# Values estimated by a neural network (not simulated directly)

crystal, space group, method, result
NiCrO4, Cmcm, ML-r2SCAN, r2SCAN high-frequency relative permittivity 4.96
Li6HfIr3PbW3O21, R3, ML-r2SCAN, optical dielectric constant 8.01
Cu2FeSnTe4, P2, ML-r2SCANh, optical dielectric constant 13.1
Ti2Sn3O10, P-42_1m, ML-r2SCAN, optical dielectric constant 5.19
PbTi2O6, C2/m, ML-r2SCAN, r2SCAN high-frequency relative permittivity 6.49
SrCdHg2Br8, P1, ML-HSE06, optical dielectric constant 3.72
TlAs(SO4)2, P-3, ML-r2SCAN+U and HSE06, optical dielectric constant 3.01
La2Si3Hg3C3N12, P-1, ML-HSE06, optical dielectric constant 4.66